# Output of a DFT surrogate for materials that may not exist (not calculations)

## RePt₃ in I422, No. 97, neutral rhenium vacancy defect (VRe), Re-rich
ML-DFT-r2SCAN results
defect formation energy: 0.79 eV

## MnH₂CCrO₆ in P2₁, No. 4, neutral oxygen vacancy defect (VO), O-rich
ML-r²SCAN+U results
defect formation energy: 3.32 eV

## ScBiO3 in R-3c, neutral Sc vacancy, Sc-rich
ML-DFT-r2SCAN results
defect formation energy: 11.46 eV

## Na3Mg2WO6 in C2/m, neutral O vacancy, O-rich
ML-DFT-r2SCAN results
defect formation energy: 6.01 eV

## Sr2Mg3ZnO6 in P-1, neutral O vacancy, O-rich
ML-DFT-r2SCAN results
defect formation energy: 5.41 eV

## Ag₂Al₂Te₃S in C2, No. 5, neutral silver vacancy defect (VAg), Ag-rich
ML-r²SCAN+rVV10 results
defect formation energy: 0.63 eV

## K₂Be₅As₄ in Cmcm, No. 63, neutral potassium vacancy defect (VK), K-rich
ML-DFT-r2SCAN results
defect formation energy: 1.77 eV

## CuMg₂InSe₄ in I-42m, No. 121, neutral copper vacancy defect (VCu), Cu-rich
ML-DFT-r2SCAN results
defect formation energy: 0.75 eV

## Ba3CaTi4O12 in Pm, neutral O vacancy, O-rich
ML-DFT-r2SCAN results
defect formation energy: 5.28 eV

## Zr₂As₂Te in P-3m1, No. 164, neutral zirconium vacancy defect (VZr), Zr-rich
ML-DFT-r2SCAN results
defect formation energy: 4.55 eV

## Sc2In in Pnma, neutral In vacancy, In-rich
ML-DFT-r2SCAN results
defect formation energy: 2.93 eV

## Nb₃C₂ in C2/m, No. 12, neutral carbon vacancy defect (VC), C-rich
ML-DFT-r2SCAN results
defect formation energy: 1.77 eV